ThCuCsSeS$_{2}$ [Cmcm, No. 63], neutral S vacancy defect, S-rich; ML-r²SCAN+rVV10; formation enthalpy 4.42 eV
Cs$_{5}$Ge$_{3}$ [P-4b2, No. 117], Ge hopping between interstitial positions, path: the easiest; ML-r²SCAN on a learned potential's paths; activation energy for migration 0.54 eV
LaSi$_{2}$ contact on BP(110); ML-r²SCAN; specific interfacial energy 0.88 J m⁻²
InSmBa$_{3}$S$_{6}$ [R-3c, No. 167]; ML-HSE06 (remark: 4f levels left out); predicted E$_{g}$ 3.28 eV
cubic GaP(110)/rhombohedral Sb$_{2}$Te$_{2}$Se(0001) stack, coincidence cell 2; ML-r²SCAN+rVV10 with HSE06 band edges; valence band offset of GaP with respect to Sb$_{2}$Te$_{2}$Se -0.68 eV
BiCs$_{3}$S$_{4}$ [Pnma, No. 62]; ML-r²SCAN+rVV10; static dielectric constant 7.8
cubic SrO(100) with a monoclinic Cu$_{6}$Sn$_{5}$(001) overlayer; ML-r²SCAN+rVV10 with HSE06 band edges (remark: this method failed a lab check); n-type Schottky barrier height 1.92 eV
Al$_{5}$Rh$_{4}$Ta [P4/mmm, No. 123]; ML-r²SCAN; bulk modulus K 202 GPa
a-Si$_{0.6}$La$_{0.27}$Ti$_{0.13}$O$_{0.952}$N$_{0.609}$; ML-r²SCAN (remark: a learned potential made the glass); predicted band gap E$_{g}$ including band-tail states 2.31 eV
Cu4SeSO10 [C2/m]; ML-r²SCAN; m$_{e}$* 7.3 m0
NaCuAl2S4 [Pmn21], Cu vacancy; ML-HSE06 (remark: further charges may be stable); (+/0) donor level above the valence band 0.06 eV
amorphous Sc0.9Al0.1O1.5 on monolayer MoS2; ML-r²SCAN with hybrid band edges (remark: a learned potential made the glass; this method failed a lab check); conduction-band offset ΔE$_{c}$ (Sc$_{0.9}$Al$_{0.1}$O$_{1.5}$ relative to MoS$_{2}$) 2.81 eV
MgLi$_{4}$SeO$_{6}$ [C2, No. 5], Li-on-Mg antisite defect, in the growth regime where the defect forms most readily; ML-r²SCAN with HSE06 band edges (remark: further charges may be stable); defect formation energy at mid-gap 0.06 eV
amorphous Ir55La22Si23 oxide; ML-r²SCAN with HSE06's shift (remark: a learned potential made the glass; this method failed a lab check); predicted Tauc gap 3.93 eV
Ga3Fe [P4/mmm], (111) surface; ML-r²SCAN; work function φ 4.35 eV
KCdAsO4 [P-4m2]; ML-r²SCAN and r²SCAN+rVV10; high-frequency relative permittivity 2.93
TlCu3S2 [P-3m1], (10-12) surface; ML-r²SCAN+rVV10; specific surface energy 0.38 J m⁻²
Sb(0001) on CaTiO3(100) (orthorhombic perovskite structure); ML-r²SCAN+rVV10 with HSE06 band edges; n-type Schottky barrier height 0.65 eV
LaGe on 4H-SiC(0001); ML-r²SCAN with HSE06 band edges (remark: this method failed a lab check); n-type Schottky barrier height 0.99 eV
BeZn$_{3}$Se$_{4}$ [P-43m, No. 215], Zn-on-Se antisite defect, in the growth regime where the defect forms most readily; ML-r²SCAN+rVV10 with HSE06 band edges (remark: further charges may be stable); defect formation energy at mid-gap 2.91 eV
Sr4Ni2O7 [Cmce], Sr migration by the vacancy mechanism, charge: 1, path: the easiest; ML-r²SCAN+U on a learned potential's paths; activation energy for migration 1.42 eV
Ag$_{0.5}$K$_{0.5}$NbO$_{3}$/BaZrO$_{3}$ interface on a (001) LaInO$_{3}$ substrate; an ML model of a dielectric-dependent hybrid with spin–orbit coupling (remark: this method failed a lab check); conduction band offset of BaZrO$_{3}$ with respect to K$_{0.5}$Ag$_{0.5}$NbO$_{3}$ 2.04 eV
CaAs2O6 [P-31m], Si on As's site; ML-r²SCAN with HSE06 band edges (remark: further charges may be stable); (0/−) acceptor level above the valence band 1.90 eV
Hg$_{4}$Ni$_{3}$Co [R3, No. 146]; ML-r²SCAN; predicted E$_{g}$ 0.00 eV